At the ML-G0W0 with spin-orbit coupling level, Bi$_{2}$NOF$_{11}$ in #1 shows an estimated VBM–CBM gap of 6.08 eV. At the ML-HSE06 hybrid DFT level, PbPdSe$_{4}$ in #10 shows an estimated VBM–CBM gap of 0.00 eV. At the ML-HSE06 hybrid DFT level, Bi$_{6}$InTl$_{4}$Nb$_{2}$SbO$_{20}$ in #9 shows an estimated VBM–CBM gap of 2.59 eV. At the ML-HSE06 hybrid DFT level, Cu5Si2S in C2/m shows an estimated VBM–CBM gap of 0.00 eV. At the ML-HSE06 hybrid DFT level, SnBe$_{3}$Sr$_{2}$GeSb$_{6}$ in #82 shows an estimated VBM–CBM gap of 0.08 eV. According to ML-HSE06 with spin-orbit coupling, Al$_{2}$BiLaS$_{6}$ in #31 has an estimated VBM–CBM gap of 2.51 eV. According to ML-DD-RSH-CAM with spin-orbit coupling, KBaCeTaO6 in P-1 has an estimated VBM–CBM gap of 5.26 eV. According to ML-HSE06 hybrid DFT, Nb$_{3}$YNa$_{4}$F$_{20}$ in #146 has an estimated VBM–CBM gap of 1.97 eV. According to ML-HSE06 hybrid DFT, KMoO$_{8}$P$_{2}$ in #14 has an estimated VBM–CBM gap of 3.33 eV. According to ML-HSE06 hybrid DFT, W$_{2}$FeZnO$_{8}$ in #15 has an estimated VBM–CBM gap of 2.16 eV. According to ML-HSE06 hybrid DFT, Co$_{2}$LiAtO$_{6}$ in #146 has an estimated VBM–CBM gap of 2.31 eV. According to ML-HSE06 hybrid DFT, W$_{2}$MoSn$_{6}$N$_{4}$O$_{8}$ in #14 has an estimated VBM–CBM gap of 1.48 eV. At the ML-G0W0 with spin-orbit coupling level, AuZn$_{16}$Si$_{15}$O$_{48}$ in #1 shows an estimated VBM–CBM gap of 3.09 eV. At the ML-HSE06 hybrid DFT level, PdMnSc$_{2}$S$_{6}$ in #160 shows an estimated VBM–CBM gap of 0.00 eV. At the ML-HSE06 hybrid DFT level, CdGa2Se4 in I4/m shows an estimated VBM–CBM gap of 2.33 eV. According to ML-HSE06 hybrid DFT, CuBa$_{2}$As$_{2}$O$_{8}$ in #2 has an estimated VBM–CBM gap of 4.27 eV. At the ML-HSE06 hybrid DFT level, HgAg$_{6}$GeTeSe$_{4}$ in #8 shows an estimated VBM–CBM gap of 0.38 eV. At the ML-HSE06 hybrid DFT level, Sn$_{2}$Nb$_{2}$Ir$_{3}$Hf$_{3}$Sc$_{2}$Sb$_{3}$ in #44 shows an estimated VBM–CBM gap of 1.10 eV. At the ML-HSE06 hybrid DFT level, NaSrBiSe3 in C2/m shows an estimated VBM–CBM gap of 2.09 eV. At the ML-HSE06 hybrid DFT level, Zn5In2S8 in P2 shows an estimated VBM–CBM gap of 2.69 eV. At the ML-HSE06 hybrid DFT level, Cd$_{2}$MgSb$_{2}$ in #137 shows an estimated VBM–CBM gap of 0.53 eV. According to ML-HSE06 hybrid DFT, InCoO$_{3}$ in #139 has an estimated VBM–CBM gap of 2.52 eV. At the ML-HSE06 hybrid DFT level, Sc$_{2}$BAs$_{3}$O$_{12}$ in #176 shows an estimated VBM–CBM gap of 6.29 eV. At the ML-HSE06 hybrid DFT level, Nb3PAs in Cmcm shows an estimated VBM–CBM gap of 0.00 eV. According to ML-G0W0 with spin-orbit coupling, Sr8GeSe6S5 in P1 has an estimated VBM–CBM gap of 2.77 eV. According to ML-HSE06 hybrid DFT, Cd$_{3}$Cs$_{2}$Te$_{2}$Se$_{2}$ in #61 has an estimated VBM–CBM gap of 2.31 eV. According to ML-GW (G₀W₀@HSE06), Cd$_{12}$Cs$_{2}$S$_{15}$ in #82 has an estimated VBM–CBM gap of 2.32 eV. According to ML-HSE06 hybrid DFT, K4Cu2Te2S in P-1 has an estimated VBM–CBM gap of 2.24 eV. According to ML-HSE06 hybrid DFT, Ga$_{3}$Ba$_{4}$Ge$_{11}$P$_{7}$ in #25 has an estimated VBM–CBM gap of 0.23 eV. At the ML-HSE06 hybrid DFT level, CaCu$_{5}$Ba$_{6}$Li$_{5}$Ge$_{4}$As$_{2}$S$_{24}$ in #1 shows an estimated VBM–CBM gap of 2.38 eV. According to ML-HSE06 hybrid DFT, CoIn$_{2}$Br$_{4}$ in #121 has an estimated VBM–CBM gap of 2.71 eV. At the ML-HSE06 hybrid DFT level, Ti$_{3}$S$_{2}$O$_{14}$ in #217 shows an estimated VBM–CBM gap of 3.46 eV.